Surrogate-model predictions for materials that may not exist:

With ML-r²SCAN+rVV10 with HSE06 band edges, we obtain for BaF2(110) (Fm-3m)/ZnGeN2(100) (Pna21) a valence offset (film less substrate) of -3.74 eV. With ML-r²SCAN+rVV10 with HSE06 band edges, we obtain for Mg2GeO4(111) (Fd-3m)/AlInAs2(100) (P-4m2) [zincblende (110)] a valence offset (film less substrate) of -3.24 eV. With ML-r²SCAN+rVV10 with HSE06 band edges, we obtain for Pm-3m SrTiO3(110) on I4/mmm Ba2ZnN2(101) a valence offset (film less substrate) of -2.93 eV. Calculations on SrHCl(101) (P4/nmm)/InSb(110) (F-43m) with ML-r²SCAN+rVV10 with HSE06 band edges yield a valence offset (film less substrate) of -2.80 eV. Calculations on CaPdF6(01-12) (R-3)/CaCd2Sb2(0001) (P-3m1) with ML-r²SCAN+rVV10 with HSE06 band edges yield a valence offset (film less substrate) of -3.78 eV. With ML-r²SCAN+rVV10 with HSE06 band edges, we obtain for R-3m Sb2Te2Se(0001) on Fm-3m CaF2(110) a valence offset (film less substrate) of 4.22 eV. With ML-r²SCAN+rVV10 with HSE06 band edges, we obtain for BaSe(100) (Fm-3m)/AlInP2(100) (P-4m2) [zincblende (110)], lattice match 2 a valence offset (film less substrate) of -0.51 eV. With ML-r²SCAN+rVV10 with HSE06 band edges, we obtain for SrIn2P2(0001) (P63/mmc)/BaSnO3(110) (Pm-3m) a valence offset (film less substrate) of 2.83 eV. Calculations on SrMg2As2(0001) (P-3m1)/GaF3(0001) (R-3c) with ML-r²SCAN+rVV10 with HSE06 band edges yield a valence offset (film less substrate) of 6.17 eV. Calculations on LiBr(100) (Fm-3m)/Dy2O3(110) (Ia-3) with ML-r²SCAN+rVV10 with HSE06 band edges (remark: 4f levels left out) yield a valence offset (film less substrate) of 0.36 eV. With ML-r²SCAN+rVV10 with HSE06 band edges, we obtain for AgAlS2(101) (I-42d)/ZnS(110) (F-43m) a valence offset (film less substrate) of 0.27 eV. With ML-r²SCAN+rVV10 with HSE06 band edges, we obtain for CaCd2Sb2(0001) (P-3m1)/ZnTe(110) (F-43m) a valence offset (film less substrate) of 0.83 eV. With ML-r²SCAN+rVV10 with HSE06 band edges, we obtain for Fm-3m K2SiF6(110) on P-4m2 AlInAs2(112) [zincblende (110)] a valence offset (film less substrate) of -6.30 eV. Calculations on F-43m TiCoSb(110) on Amm2 La4O4Se3(110) with ML-r²SCAN+rVV10 with HSE06 band edges yield a valence offset (film less substrate) of 0.95 eV. With ML-r²SCAN+rVV10 with HSE06 band edges, we obtain for TiO2(101) (I41/amd)/GaSb(110) (F-43m) a valence offset (film less substrate) of -3.39 eV. Calculations on SrSnO3(010) (Pnma)/K3AuO(100) (Pm-3m) with ML-r²SCAN+rVV10 with HSE06 band edges yield a valence offset (film less substrate) of -1.95 eV. Calculations on ZnTe(110) (F-43m)/La2O2S(01-11) (P-3m1) with ML-r²SCAN+rVV10 with HSE06 band edges yield a valence offset (film less substrate) of 1.39 eV. Calculations on Rb2Se3(010) (Cmc21)/ZnSb(100) (Pbca) with ML-r²SCAN+rVV10 with HSE06 band edges yield a valence offset (film less substrate) of -1.08 eV. Calculations on HfO2(100) (Pca21)/SrMg2As2(0001) (P-3m1) with ML-r²SCAN+rVV10 with HSE06 band edges yield a valence offset (film less substrate) of -4.03 eV. Calculations on Hf2N2S(0001) (P-3m1)/BaMgF4(010) (Cmc21) with ML-r²SCAN+rVV10 with HSE06 band edges yield a valence offset (film less substrate) of 5.32 eV. With ML-r²SCAN+rVV10 with HSE06 band edges, we obtain for GaN(100) (F-43m)/SiGe(110) (F-43m) a valence offset (film less substrate) of -1.95 eV. Calculations on AlGaAs2(100) (P-4m2) [zincblende (110)]/CaCrO4(101) (I41/amd) with ML-r²SCAN+rVV10 with HSE06 band edges yield a valence offset (film less substrate) of 3.18 eV. With ML-r²SCAN+rVV10 with HSE06 band edges, we obtain for CuInTe2(110) (I-42d)/Na2S5(011) (Pnma) a valence offset (film less substrate) of 1.15 eV. Calculations on CuI(110) (F-43m)/CdS(0001)A (P63mc) with ML-r²SCAN+rVV10 with HSE06 band edges yield a valence offset (film less substrate) of 1.17 eV. With ML-r²SCAN+rVV10 with HSE06 band edges, we obtain for NaF(100) (Fm-3m)/InSe(0001) (P63/mmc) a valence offset (film less substrate) of -2.85 eV. Calculations on BiOI(001) (P4/nmm)/ZnS(100) (F-43m), lattice match 2 with ML-r²SCAN+rVV10 with HSE06 band edges yield a valence offset (film less substrate) of -1.30 eV. Calculations on MoTe2(0001) (P63/mmc)/Pd3P2S8(0001) (P-3m1) with ML-r²SCAN+rVV10 with HSE06 band edges yield a valence offset (film less substrate) of 1.80 eV. With ML-r²SCAN+rVV10 with HSE06 band edges, we obtain for Bi2GeTe4(0001) (R-3m)/SrIn2O4(001) (Pnma) a valence offset (film less substrate) of 1.82 eV. With ML-r²SCAN+rVV10 with HSE06 band edges, we obtain for Cc Ga2S3(010) on P4/nmm BiOCl(001), fit 2 a valence offset (film less substrate) of 2.19 eV. Calculations on Ga4GeO8(001) (C2/m)/Si(111) (Fd-3m) with ML-r²SCAN+rVV10 with HSE06 band edges yield a valence offset (film less substrate) of -3.19 eV. Calculations on Fm-3m Xe(110) on Pn-3m Cu2O(110) with ML-r²SCAN+rVV10 with HSE06 band edges yield a valence offset (film less substrate) of -4.00 eV. With ML-r²SCAN+rVV10 with HSE06 band edges, we obtain for CuBr(110) (F-43m)/AgAsF6(100) (Ia-3) a valence offset (film less substrate) of 2.00 eV.